formula  symmetry  theory  resistivity times mean free path along best axis [×10⁻¹⁶ Ω m²]
In2PtRu  P4/mmm, #123  ML-r2SCAN  13.2
TiHfGeAs  P-6m2, #187  ML-r2SCAN  15.5